Surrogate-model predictions

ML-estimated HSE run on hafnium(IV) oxide in Pca2₁, #29, As–H defect pair (As_{O}–Hᵢ) (remark: shallow levels aren't counted) finished: transition level above valence band (+6/+4) = 1.5 eV
surrogate HSE run on β-trisilicon tetranitride, Sc–Sc defect pair (Sc_{Si}–Sc_{Si}) (remark: shallow levels aren't counted) finished: transition level above valence band (-1/-2) = 1.4 eV
surrogate HSE run on α-gallium mononitride, vacancy–F defect pair (V_{N}–Fᵢ) (remark: shallow levels aren't counted) finished: transition level above valence band (+2/0) = 1.19 eV
ML-estimated HSE run on rhombohedral perovskite lanthanum aluminium oxide, Nb–Nb defect pair (Nb_{Al}–Nb_{Al}) (remark: shallow levels aren't counted) finished: transition level above valence band (0/-1) = 5.33 eV